Surrogate-model predictions for materials that may not exist (not first-principles results).

Sr2Sn3O8 (#186) by ML-DFT (r2SCAN) => hole effective mass mh* 8 m_e